Estimates, from a fitted model

ML-estimated linear thermal expansion coefficient [×10⁻⁶ K⁻¹]
Ti3GeN 9
Ti6Si2Ge [P-62m] 10
Pr4VO8F 10
Ni0.21Cu1.79O 2.0
Sr2MgH4Cl10 28
Ba5PdO6 13
Cd3N2 14
Cr6O13 6.6